Estimated by a model fitted to DFT

Crystal	Symmetry	System	Method	Remark	Result
baddeleyite (zirconia)	-	Zr vacancy next to Be substituting for Zr	ML-estimated DFT-HSE06	shallow levels aren't counted	transition level above valence band (-4/-6) 2.65 eV
h-BN	P63/mmc	Sb on B's site next to interstitial Cu	ML-DFT-HSE06	shallow levels aren't counted	transition level above valence band (0/-1) 4.09 eV
monoclinic HfO2	P21/c	P on O's site next to interstitial H	estimated DFT-HSE06	shallow levels aren't counted	transition level above valence band (+6/+4) 1.65 eV
sapphire (alumina)	-	Na interstitial next to Re substituting for Al	ML-estimated DFT-HSE06	shallow levels aren't counted	transition level above valence band (0/-1) 6.66 eV
4H-silicon carbide	-	S substituting for C next to Br substituting for C	ML-predicted DFT-HSE06	shallow levels aren't counted	transition level above valence band (+3/+2) 1.89 eV
diamond cubic Si	Fd-3m	interstitial Cu next to interstitial F	estimated DFT-HSE06	shallow levels aren't counted	transition level above valence band (+2/0) 0.27 eV
bixbyite In2O3	Ia-3	Sb on In's site next to interstitial Co	surrogate DFT-HSE06	shallow levels aren't counted	transition level above valence band (+4/+3) 1.24 eV
C-type yttrium oxide	-	O vacancy next to Mo substituting for Y	ML-estimated DFT-HSE06	shallow levels aren't counted	transition level above valence band (+4/+3) 1.9 eV
beta-silicon nitride	-	Mn interstitial next to Hf substituting for Si	ML-DFT-HSE06	shallow levels aren't counted	transition level above valence band (+2/+1) 1.58 eV
α-quartz silica	-	Fe interstitial next to Re substituting for Si	ML-DFT-HSE06	shallow levels aren't counted	transition level above valence band (+1/0) 4.39 eV
diamond-cubic germanium	Fd-3m	Cl interstitial next to a substitutional As dopant	estimated DFT-HSE06	shallow levels aren't counted	transition level above valence band (+2/+1) 0.28 eV
zinc-blende GaP	F-43m	K on Ga's site next to Mo on Ga's site	ML-estimated DFT-HSE06	shallow levels aren't counted	transition level above valence band (+2/+1) 0.03 eV
IGZO	P2/m	Ge substituting for In next to As substituting for Zn, ordered arrangement of the alloy atoms	ML-DFT-HSE06	shallow levels aren't counted	transition level above valence band (+4/+3) 1.44 eV
beta-gallium oxide	-	K interstitial next to Zn substituting for Ga	ML-predicted DFT-HSE06	shallow levels aren't counted	transition level above valence band (+2/+1) 0.38 eV
hexagonal lanthanum oxide	-	N substituting for O next to B substituting for La	estimated DFT-HSE06	shallow levels aren't counted	transition level above valence band (+7/+5) 0.59 eV
zinc-blende gallium arsenide	-	W substituting for Ga next to B substituting for Ga	surrogate DFT-HSE06	shallow levels aren't counted	transition level above valence band (+1/0) 1 eV
wurtzite aluminum nitride	-	Y substituting for Al next to Sn substituting for Al	ML-estimated DFT-HSE06	shallow levels aren't counted	transition level above valence band (+1/-1) 4.37 eV
cubic BAs	F-43m	Be on B's site next to Ca on B's site	surrogate DFT-HSE06	shallow levels aren't counted	transition level above valence band (0/-1) 0.67 eV
2H-tungsten diselenide	-	Se self-interstitial next to a W vacancy	ML-estimated DFT-HSE06	shallow levels aren't counted	transition level above valence band (-1/-2) 0.93 eV
2H-WS2	P63/mmc	Fe on W's site next to Nb on W's site	ML-DFT-HSE06	shallow levels aren't counted	transition level above valence band (-1/-3) 1.46 eV
rutile tin dioxide	P42/mnm	Ti substituting for Sn next to Ca substituting for Sn	ML-DFT-HSE06	shallow levels aren't counted	transition level above valence band (0/-1) 1.01 eV
wurtzite zinc oxide	-	Si substituting for O next to Cu substituting for Zn	ML-DFT-HSE06	shallow levels aren't counted	transition level above valence band (+4/+3) 0.4 eV
argutite (germanium dioxide)	-	O on the Ge site next to Ga substituting for Ge	ML-estimated DFT-HSE06	shallow levels aren't counted	transition level above valence band (0/-1) 1.84 eV
HZO	Pc	Se substituting for O next to S substituting for O, ordered arrangement of the alloy atoms	surrogate DFT-HSE06	shallow levels aren't counted	transition level above valence band (+6/+4) 1.2 eV
rhombohedral LaAlO3	R-3c	Cu on La's site next to a vacancy of La	ML-predicted DFT-HSE06	shallow levels aren't counted	transition level above valence band (0/-1) 0.51 eV